Machine-learning estimates, not calculations

According to ML-predicted HSE06, a complex of the La-on-Si substitution and a vacant Zr site at nearest-neighbour separation in zircon, ZrSiO4 has a binding energy (positive if they attract) (Fermi level at the valence band's top) of 0.82 eV.
At the ML-HSE06 level, a complex of one O atom in place of a host C atom and the Sn_C substitutional defect at nearest-neighbour separation in 3C-SiC shows a binding energy (positive if they attract) (Fermi level at mid-gap) of 0.54 eV.
According to ML-predicted HSE06, the Be_Sn-Br_O complex in tetragonal rutile SnO2 has a binding energy (positive if they attract) (Be_Sn(-1) + Br_O(+1) → Be_Sn–Br_O(0)) of 2.14 eV.
According to estimated HSE06, Pd substituting for Ge with a single In atom replacing Ge as its nearest neighbour in diamond-cubic Ge (Fd-3m) has a binding energy (positive if they attract) (In_Ge(-1) + Pd_Ge(-1) → In_Ge–Pd_Ge(-2)) of 0.07 eV.
According to estimated HSE06, a vacancy of C next to interstitial Na in diamond has a E_B (neutral) of 7.33 eV.
At the ML-estimated HSE06 level, Sb occupying one W site directly beside one Li atom in place of a host W atom in 2H-WSe2 (P63/mmc) shows a binding energy for E_F pinned at the valence band's top of 0.81 eV.
According to estimated HSE06, silicon substituting for fluorine next to an extra, interstitial oxygen atom in CaF2 (Fm-3m) has a binding energy (Fermi level at mid-gap) of 4.39 eV.
According to ML-predicted HSE06, the 1NN complex of interstitial C with one H atom in an interstitial position in molybdenite (MoS2) (P63/mmc) has a binding energy of the -1 complex of 2.17 eV.
According to surrogate HSE06, the nearest-neighbour pair of the Cl interstitial and substitutional Ta on the Ga site in wurtzite GaN has a binding energy (positive if they attract) (between neutral defects) of 1.66 eV.
According to ML-estimated HSE06, the La_Hf-K_i pair in monoclinic HfO2 has a neutral complex dissociation energy of 5.21 eV.
According to ML-estimated HSE06, a nearest-neighbor pair of a V_S vacancy and Te replacing a S atom in zinc-blende ZnS has a binding energy with the Fermi level at the valence band's top of -0.03 eV.
According to estimated HSE06, the Be_Zr-Sc_Zr pair in HfZrO4 (Pc) (an ordered alloy) has a binding energy (positive if they attract) (between neutral defects) of 1.12 eV.
According to ML-predicted HSE06, the O_Sr substitutional defect in the first coordination shell of Li at a site normally held by Sr in tetragonal SrTiO3 has a binding energy for Li_Sr(-1) + O_Sr(-2) → Li_Sr–O_Sr(-3) of 0.14 eV.
According to estimated HSE06, a nearest-neighbor pair of a missing O atom and Br on the O site in α-quartz SiO2 has a fixed-charge binding energy for Br_O(-1) + v_O(0) → Br_O–v_O(-1) of 0.97 eV.
At the ML-predicted HSE06 level, Pd on Si's site next to Pd on Si's site in diamond cubic Si (Fd-3m) shows a pair binding energy (Pd_Si(0) + Pd_Si(0) → Pd_Si–Pd_Si(0)) of 1.27 eV.
According to ML-predicted HSE06, a complex of As substituting for O and Y substituting for Ti in anatase TiO2 has a pair binding energy (As_O(+7) + Y_Ti(-1) → As_O–Y_Ti(+6)) of 0.87 eV.
According to ML-HSE06, substitutional Ge on the Al site adjacent to the P-on-Al substitution in corundum (Al2O3) has a complex binding energy for total charge +1 of 0.52 eV.
At the ML-predicted HSE06 level, one Sc atom in place of a host Ge atom next to Si substituting for Ge in α-quartz GeO2 (P3121) shows an energy lowering upon pairing, Sc_Ge(-1) + Si_Ge(0) → Sc_Ge–Si_Ge(-1) of 0.11 eV.
At the surrogate HSE06 level, Zr at a site normally held by Ga next to Zr substituting for Ga in zinc-blende GaSb shows a binding energy (positive if they attract) (between neutral defects) of -0.05 eV.
At the surrogate HSE06 level, a complex of substitutional As on the O site and a single Hf atom replacing In at nearest-neighbour separation in bixbyite In2O3 (Ia-3) shows an energy lowering upon pairing, As_O(+3) + Hf_In(+1) → As_O–Hf_In(+4) of -1.07 eV.
According to ML-predicted HSE06, a complex of a La_Y substitution and a Cu interstitial in cubic Y2O3 (Ia-3) has a binding energy (positive if they attract) (La_Y(0) + Cu_i(+1) → La_Y–Cu_i(+1)) of 0.08 eV.
According to estimated HSE06, P on the O sublattice next to Be at an interstitial site in β-Ga2O3 (C2/m) has a binding energy of the neutral pair of 2.65 eV.
According to ML-predicted HSE06, a nearest-neighbor pair of a Sc_W substitution and a niobium atom occupying a tungsten site in tungstenite (WS2) (P63/mmc) has a complex binding energy, Nb_W(-1) + Sc_W(-2) → Nb_W–Sc_W(-3) of -1.1 eV.
According to estimated HSE06, the nearest-neighbour pair of substitutional Ga on the Zn site and one Zr atom in place of a host Zn atom in wurtzite ZnO has an association energy for Ga_Zn(+1) + Zr_Zn(+2) → Ga_Zn–Zr_Zn(+3) of -0.87 eV.